Calculated results with some random noise added

approximate HSE06 run on zinc-blende SiGe (space group F-43m), C on Si's site next to P on Si's site, an ordered alloy (remark: C_Si–P_Si(+1) can rearrange into a lower defect; C_Si(0) can rearrange into a lower defect; P_Si(+1) can rearrange into a lower defect) finished: binding energy of the complex for C_Si⁰ + P_Si⁺¹ -> (C_Si–P_Si)⁺¹ (positive means attraction) = -0.23 eV
approximate HSE06 run on indium gallium zinc oxide (InGaZnO4) (space group P2/m), interstitial F atom complexed with a Sn-for-In substitution, alloy in an ordered configuration (remark: Sn_In–F_i(0) is lower with its parts further apart; Sn_In–F_i can rearrange into a lower defect; F_i can rearrange into a lower defect) finished: binding energy of the complex for neutral defects (positive means attraction) = 2.49 eV
approximate HSE06 run on monoclinic HfO2 (space group P21/c), Y on Hf's site next to interstitial Cu finished: binding energy of the complex for Y_Hf⁻¹ + Cu_i⁺³ -> (Y_Hf–Cu_i)⁺² (positive means attraction) = 0.99 eV
approximate HSE06 run on corundum (Al2O3), Y-for-Al substitution complexed with a Ga-for-Al substitution finished: binding energy of the complex for neutral defects (positive means attraction) = -0.61 eV
approximate HSE06 run on hexagonal La2O3 (space group P-3m1), Zr on La's site next to a vacancy of O finished: binding energy of the complex for Zr_La⁺¹ + V_O⁺² -> (Zr_La–V_O)⁺³ (positive means attraction) = 1 eV
approximate HSE06 run on gallium nitride (GaN), Fe-for-Ga substitution complexed with a C-for-Ga substitution finished: binding energy of the complex for C_Ga⁺¹ + Fe_Ga⁻¹ -> (C_Ga–Fe_Ga)⁰ (positive means attraction) = 0.81 eV
approximate HSE06 run on zinc-blende SiC, interstitial H atom complexed with a C monovacancy finished: binding energy of the complex for Fermi level at the conduction band minimum (positive means attraction) = 1.25 eV